These calculated values have been blurred a little, so none is exact.

Approximate HSE06+SOC electron barrier from the first layer into the second for the AlxGa1−xAs (x = 0.125)/InxGa1−xP (x = 0.625) heterojunction grown on In0.625Ga0.375P(001): -0.03 eV.
Entry for the MgTe/InSb heterojunction grown on InSb(110) (remark: this method failed a lab check: barrier for electrons): approximate HSE06+SOC electron barrier from the first layer into the second = -1.38 eV.
We consider Si0.90625Sn0.09375/Si0.5Ge0.5 on Si0.25Ge0.75(001), for which the approximate HSE06+SOC electron barrier from the first layer into the second is about 0.36 eV.
When In0.6875Al0.3125As0.9375Sb0.0625/GaAs0.4375Sb0.5625 on InP(001) is treated with approximate HSE06+SOC, the electron barrier from the first layer into the second is 0.3 eV.
Our approximate HSE06+SOC estimate of the electron barrier from the first layer into the second for AlAs/Al0.5Ga0.5As0.6875P0.3125 on GaAs(001) is about 0.07 eV.
For the electron barrier from the first layer into the second for GaAs0.1875Sb0.8125/GaAs0.0625Sb0.9375 on AlP0.1875Sb0.8125(001), the approximate HSE06+SOC value is 0.12 eV.
The approximate HSE06+SOC data give the electron barrier from the first layer into the second for In0.125Al0.875As/In0.3125Ga0.6875As on InP(001) as -0.67 eV.
The electron barrier from the first layer into the second obtained with approximate HSE06+SOC for the HgxMg1−xS (x = 0.125)/MgS heterojunction grown on GaAs(001) is 0.97 eV.
This section concerns the In0.5625Al0.3125Ga0.125As/In0.375Ga0.625As0.8125Sb0.1875 heterojunction grown on InP(001), whose electron barrier from the first layer into the second in approximate HSE06+SOC is about -0.21 eV.
The approximate HSE06+SOC functional places the electron barrier from the first layer into the second for the GaAs1−xPx (x = 0.25)/AlxGa1−xAs (x = 0.0625) heterojunction grown on GaAs0.8125Sb0.1875(001) at -0.1 eV.
For the electron barrier from the first layer into the second of the BaxSr1−xTiO3 (x = 0.5)/NaNbxSb1−xO3 (x = 0.75) heterojunction grown on PbGeO3(001) (remark: this method failed a lab check: barrier for electrons), approximate dielectric-dependent hybrid+SOC yields -0.05 eV.
The short answer is that the approximate HSE06+SOC electron barrier from the first layer into the second for Al0.4375Ga0.5625As0.5P0.5/In0.9375Ga0.0625P on Al0.6875Ga0.3125As(001) is -0.09 eV.
For reference, the approximate HSE06+SOC electron barrier from the first layer into the second for the InxAl1−xAs (x = 0.0625)/AlxGa1−xAs (x = 0.6875) heterojunction grown on GaAs(001) is about 0.0 eV.
The electron barrier from the first layer into the second obtained with approximate dielectric-dependent hybrid+SOC for the BaxCa1−xHfO3 (x = 0.5)/SrxCa1−xZrO3 (x = 0.5) heterojunction grown on Ba0.5Ca0.5HfO3(001) (remark: this method failed a lab check: barrier for electrons) is 0.19 eV.
The electron barrier from the first layer into the second for the GaAs/Al0.75Ga0.25As0.5P0.5 heterojunction grown on GaAs(110), according to approximate HSE06+SOC, is about 0.00 eV.
As for AlAs0.9375P0.0625/In0.75Ga0.25P on In0.75Ga0.25P(001), the electron barrier from the first layer into the second with approximate HSE06+SOC comes out at about 0.02 eV.
